MgSe(10-10) [P6<sub>3</sub>mc] / ML-r²SCAN+rVV10 / directionally averaged tensile surface stress: 0.14 N/m
LiPb<sub>4</sub>O<sub>4</sub>Cl [P4/n] / ML-r²SCAN+rVV10 / electron m* (∥ c): 0.64 m_e
Mn<sub>2</sub>ZnSnSe<sub>4</sub> [I-4] / ML-r²SCAN / average phonon frequency: 133 cm⁻¹
Cd<sub>3</sub>Ga<sub>8</sub>Al<sub>2</sub>Sn<sub>3</sub>P<sub>16</sub> [Pmn2<sub>1</sub>] / ML-r²SCAN / E: 111 GPa